ML-DFT (r2SCAN) predicts that Zn2HfZrN4 (P3m1) has a calculated density of 7.89 g/cc.